compound & space group & case & functional & remark & result \\
\hline
NaKCa2As2 & P4mm & - & ML-r2SCAN+rVV10 & - & mean electron effective mass 0.27 m_e \\
NbGa$_3$(001) [I4/mmm]/RbTmO$_2$(0001) [R$\bar{3}$m] contact, lattice match 3 & - & - & ML-r2SCAN+rVV10 with HSE06 band edges & this method failed a lab check; 4f levels left out & electron barrier 4.4 eV \\
amorphous SiO$_2$/HfO$_2$ stack with an oxide layer whose cations are 75% vanadium and 25% zirconium & - & - & ML-r²SCAN & a learned potential made the glass; this method failed a lab check; the HfO2 is largely crystalline & threshold shift -0.19 V \\
orthorhombic Cu-Ru-Ga compound CuRu$_6$Ga$_5$ & Cmmm & - & ML-r²SCAN & - & plasma frequency 5.4 eV \\
tetragonal Ni$_2$SiO$_4$ & I4$_1$/amd & temperature: 300 K & ML-r²SCAN & - & isotopically pure lattice thermal conductivity 26 W/(m K) \\
Ca2PdInSiSb3 & P-6m2 & (10-13) surface & ML-r2SCAN+rVV10 & - & surface energy 0.7 J/m2 \\
amorphous SiO$_2$/HfO$_2$ stack with an oxide layer whose cations are 50% cerium and 50% tin & - & - & ML-r²SCAN & a learned potential made the glass; this method failed a lab check; the HfO2 is largely crystalline & threshold shift -0.31 V \\
hexagonal scandium magnesium phosphide Sc$_4$MgP$_3$ & P6$_3$/mmc & - & ML-r²SCAN & - & bulk modulus 79 GPa \\
amorphous Sn79Sb12Zn9 oxide & - & - & ML-r²SCAN & a learned potential made the glass & static dielectric constant 15 \\
K2UBr2Cl4 & #12 & - & ML-r2SCAN+U & - & mean electron effective mass 17 m_e \\
orthorhombic barium magnesium bismuth antimonide Ba$_2$MgBiSb & Cmc2$_1$ & K-for-Ba substitution (K$_{Ba}$) & ML-r2SCAN+rVV10 with HSE06 band edges & further charges may be stable & transition level above valence band (0/-1) 0.0 eV \\
trigonal aluminum fluoride AlF$_3$(11$\bar{2}$2) slab & P$\bar{3}$c1 & from the bulk band edges & ML-r²SCAN & - & ionization energy 11.5 eV \\
ordered CdTe0.25Se0.25S0.5 & I-42m & Li substitutional on Cd (Li_Cd) & ML-r2SCAN+rVV10 with HSE06 band edges & further charges may be stable & transition level above valence band (0/-1) 0.2 eV \\
orthorhombic magnesium mercury sulfide MgHg$_2$S$_3$ & Cmc2$_1$ & Ga-for-Mg substitution (Ga$_{Mg}$) & ML-r2SCAN+rVV10 with HSE06 band edges & further charges may be stable & transition level above valence band (+1/0) 1.7 eV \\
HfCr6Ga6 & Immm & - & ML-r²SCAN & - & plasma frequency 1.8 eV \\
orthorhombic sodium tantalum oxide Na$_7$Ta$_5$O$_{12}$ & Pmc2$_1$ & - & ML-r2SCAN+U & - & bulk modulus 135 GPa \\
PdSe$_2$ monolayer/CoSi$_2$(111) interface & - & - & ML-r2SCAN+rVV10 with HSE06 band edges & this method failed a lab check & electron barrier 1.0 eV \\
amorphous Cu–K–Zr alloy (52 at.% Cu, 25 at.% K and 23 at.% Zr) & - & - & ML-r²SCAN & a learned potential made the glass & formation energy 0.1 eV/atom \\
amorphous Bi65P28K7 oxide & - & - & ML-r2SCAN+rVV10 & a learned potential made the glass & density 6.9 g/cm³ \\
Ba(110) on LaGaO3(120) (orthorhombic perovskite structure) & - & - & ML-r2SCAN+rVV10 with HSE06 band edges & - & electron barrier 1.5 eV \\
C8H15N3P3S & P-1 & - & ML-r2SCAN+rVV10 & - & hole mass 7 m_e \\
orthorhombic Zr-Rh-Al compound ZrRh$_6$Al$_5$(001) slab & Cmmm & - & ML-RPBE & - & adsorption energy of CO by RPBE -1.0 eV \\
orthorhombic Rh-Cu-Zn compound RhCuZn$_4$ & Cmcm & - & ML-r²SCAN & - & bulk modulus 131 GPa \\
amorphous SiO$_2$/HfO$_2$ stack with an oxide layer whose cations are 50% cesium and 50% tin & - & - & ML-r²SCAN & a learned potential made the glass; this method failed a lab check; the HfO2 is largely crystalline & threshold shift -1.17 V \\